{"compound": "a-Al21Sb36Te35Se8", "method": "ML-r²SCAN+rVV10", "remark": "a learned potential made the glass", "Young's modulus (Y) [GPa]": 29.1}